Calculated results with some random noise added

When the Mg_Zn–N_O complex in wurtzite zinc monoxide is calculated with approximate HSE06 hybrid DFT (remark: the host may rearrange around Mg_Zn–N_O(+3)), the transition level (+3/0) below Ec is 1.82 eV.
We ran approximate HSE06 hybrid DFT on the Hf_In–Mg_In complex in bixbyite indium sesquioxide (Ia-3, no. 206) and found that its donor level (+1/0) below Ec is 2.27 eV.